Machine-learning estimates for real and hypothetical materials:

orthorhombic Sb2 Sc1 Y3 (Ibam)
functional: ML-r²SCAN+rVV10
predicted bandgap: 0.00 eV

PdGe on AlGaN2(0001)
functional: ML-r²SCAN
areal energy density of the interface: 1.54 J/m^2

triclinic Ge1 P1 Rb3 Se7 (P-1), F dopant on a Se site (F_Se)
functional: ML-HSE06
remark: further charges may be stable
E(+/0) - E_VBM: 1.26 eV

rhombohedral Ca2 Hf1 N2 (R-3m)
functional: ML-r²SCAN
B0: 83 GPa

non-crystalline arsenic-antimony-tellurium (15 at.% As, 40 at.% Sb and 45 at.% Te)
functional: ML-r²SCAN+rVV10
remark: a learned potential made the glass
dens.: 5.82 g/cm3

Td-WTe2/1L Bi2Se3
functional: ML-r²SCAN+rVV10
ideal work of separation (unrelaxed): 0.25 J/m^2

non-crystalline B-Mg-Ti-O (cation ratio B:Mg:Ti = 69:19:12)
functional: ML-r²SCAN+rVV10
remark: a learned potential made the glass
dens.: 2.42 g/cm3

triclinic As1 Cu1 S2 (P-1)
functional: ML-r²SCAN
B0: 32.4 GPa

orthorhombic Ca1 Cu1 Se2 Te1 Y1 (Cmcm), Ni dopant on a Cu site (Ni_Cu)
functional: ML-HSE06
remark: further charges may be stable
E(+/0) - E_VBM: 0.30 eV

tetragonal Li1 Mo4 N16 Ta8 (P4/mmm)
functional: ML-r²SCAN+rVV10
B0: 313 GPa

monoclinic Ba4 Ca2 N3 P3 Zn3 (P21/m), Ba vacancy (Vac_Ba) diffusion, ion charge: 3, path: the easiest
functional: ML-r²SCAN on a learned potential's paths
migration barrier Em: 0.94 eV

SrLa3Sb4Te4 (C222)
functional: ML-HSE06
predicted bandgap: 0.00 eV

monoclinic C28H28Cu2F2P6S2 (P21/c)
functional: ML-r²SCAN+rVV10
electron effective mass: 6.1 m₀

cubic Co3 O1 Zr3 (P-43m)
functional: ML-r²SCAN
formation enthalpy: -0.89 eV atom⁻¹

orthorhombic Mg2 N2 O1 Zn2 (Cmcm)
functional: ML-r²SCAN
electron effective mass: 0.203 m₀

monoclinic Cs1 Na1 S4 Zn6 (C2/m)
functional: ML-r²SCAN
high-frequency dielectric constant ε∞ (r2SCAN): 6.54